{"formula": "Ba2KMn3F12", "sg": "C2/c", "xc": "ML-r²SCAN+U", "speed of sound (longitudinal) [km s⁻¹]": 4.4}
{"formula": "H24C18Se3S2N4O", "sg": "P2_1", "xc": "ML-r²SCAN", "speed of sound (longitudinal) [km s⁻¹]": 3.1}
{"formula": "MgAg9Al2", "sg": "P4/mmm", "xc": "ML-r²SCAN", "speed of sound (longitudinal) [km s⁻¹]": 4.0}
{"formula": "BaFeZn2", "sg": "Cmcm", "xc": "ML-r²SCAN", "speed of sound (longitudinal) [km s⁻¹]": 3.4}
{"formula": "CuSbP2", "sg": "I-42d", "xc": "ML-r²SCAN+rVV10", "speed of sound (longitudinal) [km s⁻¹]": 5.2}
{"formula": "NiGaSb", "sg": "R-3m", "xc": "ML-r²SCAN", "speed of sound (longitudinal) [km s⁻¹]": 4.1}
{"formula": "InBe3", "sg": "Pm", "xc": "ML-r²SCAN", "speed of sound (longitudinal) [km s⁻¹]": 6.1}
{"formula": "Ba3CaPb2O6", "sg": "P-3m1", "xc": "ML-r²SCAN", "speed of sound (longitudinal) [km s⁻¹]": 3.8}
{"formula": "Na2GaF8", "sg": "C2/m", "xc": "ML-r²SCAN", "speed of sound (longitudinal) [km s⁻¹]": 4.1}
{"formula": "Ba4Ag4MoSe2O15", "sg": "C2/m", "xc": "ML-r²SCAN", "speed of sound (longitudinal) [km s⁻¹]": 4.1}
{"formula": "Ba5LaMg6", "sg": "Immm", "xc": "ML-r²SCAN", "speed of sound (longitudinal) [km s⁻¹]": 3.1}
{"formula": "Ba2Li6Nb3CoO12", "sg": "P1", "xc": "ML-r²SCAN", "speed of sound (longitudinal) [km s⁻¹]": 6.1}
{"formula": "YLa2ZrAs4", "sg": "P2/m", "xc": "ML-r²SCAN", "speed of sound (longitudinal) [km s⁻¹]": 5.1}
{"formula": "Lu3FeO", "sg": "P2_1/m", "xc": "ML-r²SCAN", "speed of sound (longitudinal) [km s⁻¹]": 3.7}
{"formula": "MgTiPdIn", "sg": "P4mm", "xc": "ML-r²SCAN", "speed of sound (longitudinal) [km s⁻¹]": 4.6}
{"formula": "SrSn3S4", "sg": "Pm", "xc": "ML-r²SCAN+rVV10", "speed of sound (longitudinal) [km s⁻¹]": 3.8}
{"formula": "Sc3ZrN4", "sg": "Cmmm", "xc": "ML-r²SCAN", "speed of sound (longitudinal) [km s⁻¹]": 9.5}
{"formula": "Na4MgGe2S6", "sg": "C2", "xc": "ML-r²SCAN+rVV10", "speed of sound (longitudinal) [km s⁻¹]": 5.0}
{"formula": "NiAl2S4", "sg": "C2/c", "xc": "ML-r²SCAN+rVV10", "speed of sound (longitudinal) [km s⁻¹]": 6.6}
{"formula": "Ga6C3N2", "sg": "P3m1", "xc": "ML-r²SCAN", "speed of sound (longitudinal) [km s⁻¹]": 7.3}
{"formula": "NaDyS2", "sg": "R-3m", "xc": "ML-r²SCAN", "speed of sound (longitudinal) [km s⁻¹]": 4.6}
{"formula": "Fe2MoAs", "sg": "P4/mmm", "xc": "ML-r²SCAN", "speed of sound (longitudinal) [km s⁻¹]": 5.6}
{"formula": "Na2In7Sb7MoAs2", "sg": "P-3m1", "xc": "ML-r²SCAN", "speed of sound (longitudinal) [km s⁻¹]": 3.3}
{"formula": "Fe2Hf3Nb(PO4)6", "sg": "P1", "xc": "ML-r²SCAN+U", "speed of sound (longitudinal) [km s⁻¹]": 6.3}